Estimates for ideal, clean interfaces

According to ML-r2SCAN+rVV10, LaSn3(110) on top of LuRh2(100) has an ideal work of separation of 3.07 J/m2. At the ML-r2SCAN+rVV10 level, AlGaAs2(112) [zincblende (110)] on top of RbLaO2(10-14) shows an ideal work of separation of 0.45 J/m2.